Estimates, from a fitted model

compound | ML-estimated heat of formation [eV/atom]
orthorhombic CdBiSe₂Cl [Pnma] | -0.68
Be₂SiH₂O₅ | -2.53
Rb3PO4 | -2.48
N₅Si₃ | -0.94
CdCBr3 | -0.51
CaCrO₂ | -2.66
InNa(WSe₄)₂ | -0.49
FGa₀.₃Cu₁.₇ | -1.05
TiFe₂Pb | -0.06
In₇Co₃ | -0.06
KBrF2 | -1.80
tetragonal KH₂ [I4/mmm] | -0.25
H12SeC5Cl3 | -0.19
SmNb₂VZnO₁₀ | -2.84
Sr₂NiN₂ | -0.70
GeP2 | -0.11
InS₀.₉Se₀.₁I | -0.66
Mo5P3 | -0.53
ZrCo₂Si | -0.67
Cd₂Sn | -0.01
Al₃Rh | -0.67
Sn13As | -0.05
Co₂CrMg | 0.03
K3Sb2Br9 | -1.23
La2InCo9 | -0.13
TeBr2 [Pnma] | -0.32
Tb10Gd7 | -0.08
arsenic trifluoride | -2.19
Mn₂Al₄Ni₂Sn | -0.36
Ag2Sb2PdWS8 | -0.37
FeAg₂GeS₄ | -0.42
EuZr₂ | -0.04